| compound | functional | remark | work of separation [J m⁻²] |
|---|---|---|---|
| Fd-3m YNi2(110) on P63/mmc MoSe2(0001) | ML-r²SCAN+rVV10 | this method failed a lab check | 1.34 |
| Cm B4C(010) on P42/nmc ZrO2(100) | ML-r²SCAN+rVV10 | this method failed a lab check | 2.66 |
| film of SrSn2As2(0001) [R-3m] on CaPtF6(01-12) [R-3] | ML-r²SCAN+rVV10 | this method failed a lab check | 0.53 |
| film of Cs2O(10-14) [R-3m] on HfN(100) [Fm-3m] | ML-r²SCAN+rVV10 | this method failed a lab check | 1.25 |
| film of YIr2(111) [Fd-3m] on NbAu2(11-20) [P6/mmm], fit 2 | ML-r²SCAN+rVV10 | this method failed a lab check | 3.88 |
| P-4m2 AlGaAs2(100) [zincblende (110)] on Pnnm Pd2B(010), fit 2 | ML-r²SCAN+rVV10 | this method failed a lab check | 1.74 |
| film of HfGe2(010) [Cmcm] on K2SiF6(110) [Fm-3m] | ML-r²SCAN+rVV10 | this method failed a lab check | 0.46 |
| film of Sb2Te3(0001) [R-3m] on K2Se(111) [Fm-3m] | ML-r²SCAN+rVV10 | this method failed a lab check | 0.22 |
| film of YSb(100) [Fm-3m] on Li2AgSb(100) [F-43m] | ML-r²SCAN+rVV10 | this method failed a lab check | 0.95 |
| Pnma Fe3C(011) on I-42d CuGaS2(101) | ML-r²SCAN+rVV10 | this method failed a lab check | 1.91 |
| Pm-3m LaPd3(111) on P63/mmc NiSb(0001), fit 4 | ML-r²SCAN+rVV10 | this method failed a lab check | 2.83 |
| film of Ag(111) [Fm-3m] on CuAlS2(101) [I-42d] | ML-r²SCAN+rVV10 | this method failed a lab check | 0.94 |
| film of MgAg(110) [Pm-3m] on MgTe(10-10) [P63mc] | ML-r²SCAN+rVV10 | this method failed a lab check | 0.70 |
| film of Be(10-10) [P63/mmc] on BaSnO3(110) [Pm-3m], fit 2 | ML-r²SCAN+rVV10 | this method failed a lab check | 2.42 |
| Fm-3m Pt(111) on I4mm Pb2ZrTiO6(100) [perovskite (110)], fit 3 | ML-r²SCAN+rVV10 | this method failed a lab check | 1.62 |
| film of Al(110) [Fm-3m] on Hf3AlN(001) [Cmcm] | ML-r²SCAN+rVV10 | this method failed a lab check | 2.83 |
| film of Ni3Se2(10-11) [R32] on ZnGa2O4(100) [Fd-3m] | ML-r²SCAN+rVV10 | this method failed a lab check | 1.15 |
| Fm-3m LaS(100) on Pm-3m UO3(100) | ML-r²SCAN+rVV10 | this method failed a lab check | 2.22 |
| film of Ba3MgNb2O9(10-12) [P-3m1] on BaTiO3(010) [Amm2] | ML-r²SCAN+rVV10 | this method failed a lab check | 2.06 |
| film of TiO2(112) [I41/amd] on V2Se9(110) [C2/c] | ML-r²SCAN+rVV10 | this method failed a lab check | 0.38 |
| film of BaWO4(001) [I41/a] on GeF2(100) [P212121] | ML-r²SCAN+rVV10 | this method failed a lab check | 0.49 |
| film of Ga2AsP(100) [P-4m2] [zincblende (110)] on ZrSiO4(110) [I41/amd] | ML-r²SCAN+rVV10 | this method failed a lab check | 0.64 |
| film of NaCl(100) [Fm-3m] on MgS(100) [Fm-3m] | ML-r²SCAN+rVV10 | this method failed a lab check | 0.38 |
| film of CaGeN2(001) [I-42d] on KHgF3(100) [Pm-3m] | ML-r²SCAN+rVV10 | this method failed a lab check | 2.71 |